Surrogate-model predictions

Q: What does ML-r2SCAN+rVV10 give for L12 NbRh₃ (100) on hexagonal PtSn (101̄0)?
A: The work of separation (WoS) is 2.99 J/m^2.